# Estimates from a network trained on simulations (not first-principles results)

We ran ML-DFT (r2SCAN) on Lu$_2$Zn$_2$O$_5$(20$\bar{1}$) surface (space group P2/m, #10) (from the bulk band edges) and found that its ionization energy is 5.87 eV.